{"formula": "Ba3WN4", "sg": "Pnma", "xc": "ML-DFT (r2SCAN)", "effective mass of a hole (m*h) [m₀]": 4}